Formula  Symmetry  Method  Reflectance (450 nm) [%]
VZn₃Sn₃  R3̄m, no. 166  ML-r²SCAN  61.1
MnAgNi₆  Fmm2, no. 42  ML-r²SCAN  59.3
TmSc12N2O  P4/mbm  ML-r²SCAN  42.0
ScPt4ZnGa2  P4/mmm  ML-r²SCAN  47.9
Fe4Au4In  I4/mmm  ML-r²SCAN  52.9
Pd₂Se₃  R3̄c, no. 167  ML-r2SCAN+rVV10  57.4
Ge₃CuAs₃  C2/m, no. 12  ML-r²SCAN  46.8
ordered In₀.₈Ga₀.₂Sn  Cmmm, no. 65  ML-r²SCAN  87.5
Ta₃Mn₃Sb₂Se₁₄  I4/mmm, no. 139  ML-r2SCAN+rVV10  34.8
Sc₃TiGa₄  I4/mmm, no. 139  ML-r²SCAN  52.0
Fe10Co12Ir5Rh3O6  Cmmm  ML-r²SCAN  53.9
Rh₇Ir  Fm3̄m, no. 225  ML-r²SCAN  78.1